Estimates for ideal, clean interfaces

compound & theory & ideal work of separation (W$_{sep}$) [J m⁻²] \\
\hline
tetragonal Ti$_5$Se$_4$(100)/B20 PdGa(110) interface & ML-r2SCAN+rVV10 & 1.36 \\
hexagonal cadmium(10$\bar{1}$0)/rhombohedral B$_{13}$C$_2$(01$\bar{1}$5) interface & ML-r2SCAN+rVV10 & 1.91 \\